# ML estimates

monoclinic CsPN2 (#15) was studied in ML-r2SCAN meta-GGA, where its energy separation between the two highest valence bands equals 0.228 eV.
tetragonal B4S3O3 (#113) was studied in ML-r2SCAN meta-GGA, where its energy separation between the two highest valence bands equals 0.004 eV.
triclinic Mn18H14ClBrO4 (#2) was studied in ML-r²SCAN+rVV10, where its energy separation between the two highest valence bands equals 0.034 eV.
Within ML-r2SCAN meta-GGA, monoclinic LuDy2Na3Ba3O9 (#11) is found to have an energy separation between the two highest valence bands of 0.001 eV.
orthorhombic Ga2TeS2 (#44) was studied in ML-r2SCAN meta-GGA, where its energy separation between the two highest valence bands equals 0.460 eV.
orthorhombic Li2SiS3 (#36) was studied in ML-r²SCAN+rVV10, where its energy separation between the two highest valence bands equals 0.085 eV.
Within ML-r2SCAN meta-GGA, Sr3MgSi2O8 (C2/c) is found to have an energy separation between the two highest valence bands of 0.002 eV.
Within ML-r2SCAN meta-GGA, monoclinic KBC9N3F5 (#14) is found to have an energy separation between the two highest valence bands of 0.000 eV.